Estimated by a model fitted to DFT

| Formula | Symmetry | Case | Theory | Migration energy [eV] |
|---|---|---|---|---|
| SiC | F-43m | fluorine migration by the interstitial mechanism, 3C, charge +1 | surrogate r2SCAN | 2.6 |